Surrogate-model predictions

Calculations on the +2 state of interstitial Ba in SiC (4H) with ML-predicted HSE06 yield a hopping barrier for long-range diffusion of 2.29 eV.
With estimated r2SCAN, we obtain for vacancy-mediated P diffusion in ZrN in Fm-3m (rock-salt, on Zr's site, paired with a vacancy of Zr) a hopping barrier for long-range diffusion of 3 eV.
With surrogate r2SCAN, we obtain for interstitial Sb atoms [-1] in Y3Al5O12 (garnet) a migration enthalpy of 0.73 eV.
Calculations on vacancy-mediated Fe_Si (V_Si partner) in NiSi2 (fluorite-type) with ML-estimated r2SCAN yield a migration energy of 1.77 eV.
With ML-predicted r2SCAN, we obtain for S on interstitial sites in charge state 0 in fluorite CaF2 a rate-limiting migration barrier of 0.67 eV.
Calculations on Y migration by the vacancy mechanism in TiO2 in I41/amd (anatase, on Ti's site, paired with a vacancy of Ti, charge -5) with estimated r2SCAN yield a rate-limiting migration barrier of 2.41 eV.
With ML-predicted HSE06, we obtain for Re migration by the vacancy mechanism in GaP in F-43m (zinc-blende, on Ga's site, paired with a vacancy of Ga, charge -4) a long-range migration barrier of 2.39 eV.
Calculations on the C interstitial in the -2 charge state in Si3N4 in P63/m (β-phase) with ML-estimated r2SCAN yield a diffusion barrier of 1.01 eV.
With ML-estimated r2SCAN, we obtain for Br(O) diffusing via V(O) in the +3 charge state in MgO in Fm-3m (rock-salt) a kinetic barrier to long-range diffusion of 2.57 eV.
With estimated HSE06, we obtain for N_int in the +1 charge state in In2O3 in Ia-3 (bixbyite) a migration barrier of 1.94 eV.
Calculations on S migration by the vacancy mechanism in Al in Fm-3m (fcc, on Al's site, paired with a vacancy of Al) with ML-estimated r2SCAN yield a migration enthalpy of 0.95 eV.
Calculations on mobile interstitial Bi in charge state -1 in YF3 (orthorhombic) with ML-r2SCAN yield an energy barrier for diffusion (excluding formation) of 0.79 eV.
With ML-estimated r2SCAN, we obtain for the +1 state of P_i in germanium a rate-limiting migration barrier of 0.44 eV.
With ML-predicted HSE06, we obtain for K(In) diffusing via V(In) [-5] in InP in F-43m (zinc-blende) a migration energy of 2.18 eV.
With ML-estimated r2SCAN, we obtain for interstitial selenium diffusion in HfO2 in P21/c (monoclinic, charge +2) an activation energy for migration of 2.71 eV.
Calculations on the Au interstitial with charge +3 in ZnO (wurtzite) with ML-estimated r2SCAN yield a migration barrier of 1.38 eV.